Source of all values: a machine-learned model estimating the named method's output, not calculations or measurements. Some random noise has been added.

Here the binding energy of the complex (neutral defects, energy cost of separating the pair) for a Co–Ga defect pair (Co_{Si}–Ga_{Si}) in zinc-blende Si0.5Ge0.5 (#216, long-range-ordered alloy) is given by ML-predicted HSE06 as 0.3 eV.
Density functional theory with ML-predicted HSE06 puts the incremental binding energy (separate cluster and interstitial minus the combined complex, all neutral) for a vacancy with three N on neighbouring lattice sites in Si with an extra vanadium atom between lattice sites attached at 1.8 eV.
System: the Cr (bcc)/Ge(111) heterointerface hosting a single Co interstitial (remark: an idealized interface); functional: ML-predicted r²SCAN; interface segregation energy (referenced to the dopant inside the semiconductor, negative if the best interface site attracts it): about -1.8 eV.
In ML-predicted HSE06, the binding energy (> 0 is attractive) for neutral pair from neutral constituents associated with a pair made of a N vacancy and Cr at an interstitial site (V(N)–Crᵢ) in β-trisilicon tetranitride is about 3.8 eV.
